{"formula": "monoclinic AlWO4(20-1) on top of tetragonal CuGaS2(110)", "xc": "ML-r²SCAN+rVV10", "remark": "this method failed a lab check", "interface separation energy [J/m2]": 0.56}